compound; functional; W_ad (unrelaxed) [J m⁻²]
Sb (01-12) contact to 1L WSi2N4; ML-r2SCAN+rVV10; 0.32
Mg (0001) contact to 1L Bi2Se3; ML-r2SCAN+rVV10; 2.07
monolayer Bi2Se3 on RuO2(110); ML-r2SCAN+rVV10; 0.40
Co (0001) contact to 1L GaS; ML-r2SCAN+rVV10; 0.85
Cd (0001) contact to 1L BiOI; ML-r2SCAN+rVV10; 0.34
monolayer phosphorene on Ta2Se; ML-r2SCAN+rVV10; 0.35
monolayer GaTe on Ir(111); ML-r2SCAN+rVV10; 1.23
Ti2CCl2 contact to 1L BiOBr; ML-r2SCAN+rVV10; 0.22
monolayer Sb2Te3 on MoSi2(110); ML-r2SCAN+rVV10; 1.23
Ti3C2Cl2 contact to 1L MoS2; ML-r2SCAN+rVV10; 0.29
TaSe2 contact to 1L SnS2; ML-r2SCAN+rVV10; 0.24
Pt (111) contact to 1L phosphorene; ML-r2SCAN+rVV10; 2.96
monolayer WSSe (S side down) on TiC(100); ML-r2SCAN+rVV10; 0.43
W (110) contact to 1L SnSe; ML-r2SCAN+rVV10; 3.78
Fe (110) contact to 1L Sb2Te3; ML-r2SCAN+rVV10; 2.26
graphite contact to 1L BiOI; ML-r2SCAN+rVV10; 0.26
monolayer SnSe2 on Al(100); ML-r2SCAN+rVV10; 5.86
monolayer MoS2 on WSi2(110); ML-r2SCAN+rVV10; 0.95
NbC (100) contact to 1L PdS2; ML-r2SCAN+rVV10; 0.99
monolayer MoSi2N4 on VS2; ML-r2SCAN+rVV10; 0.32
NbS2 contact to 1L MoSSe (Se side down); ML-r2SCAN+rVV10; 0.36
Y (0001) contact to 1L HfSe2; ML-r2SCAN+rVV10; 2.13
CoSi2 (111) contact to 1L ZrNCl; ML-r2SCAN+rVV10; 0.27
Pd (111) contact to 1L antimonene; ML-r2SCAN+rVV10; 2.09
Y (10-10) contact to 1L SnO; ML-r2SCAN+rVV10; 1.69
Ni (111) contact to 1L MoSe2; ML-r2SCAN+rVV10; 1.24
Ir (111) contact to 1L ZrSe3; ML-r2SCAN+rVV10; 1.94
monolayer ZrSe2 on TiC(100); ML-r2SCAN+rVV10; 0.54
NiAl (110) contact to 1L phosphorene; ML-r2SCAN+rVV10; 1.47
TaC (100) contact to 1L HfS2; ML-r2SCAN+rVV10; 1.04
Zn (0001) contact to 1L MoS2; ML-r2SCAN+rVV10; 0.47
Ca2N contact to 1L SnS; ML-r2SCAN+rVV10; 2.32